## hafnium titanate in P-1, triclinic, interstitial Fe (Fe_i)
an ML model of the study of a defect (r2SCAN, against HSE06's band edges) results
remark: further charges may be stable
defect formation energy E_f (E_F at midgap, most favorable chemical potentials): 0.68 eV

## P21/c Pb2O3(10-2) on P31c Si3N4(10-10)
ML-r2SCAN+rVV10 with HSE06 band edges results
valence-band offset (Pb2O3 minus Si3N4): -0.38 eV